Values estimated by a neural network for known or invented materials (not calculations):

When GeSi2Se6 (C2/c) is calculated with ML-DFT (r2SCAN), the effective mass of electrons is 0.64 m_0. We ran an ML model of the study of adsorption in HSE06 (starting from r2SCAN+rVV10's structures) on a (010) slab of Li2Th26GeSe51 (P1) and found that its HSE06 ΔE_ads(H) is -0.25 eV. When the Ga0.625In0.375As/In0.875Ga0.125As0.6875P0.3125 heterojunction, coherently strained to (001)-oriented InP is calculated with ML-HSE06+SOC (remark: this method failed a lab check), the valence band offset of In0.375Ga0.625As with respect to In0.875Ga0.125As0.6875P0.3125 is 0.10 eV. When Yb3Si5 on AlN(0001) is calculated with ML-DFT (r2SCAN), the interface energy per unit area is 1.77 J/m2.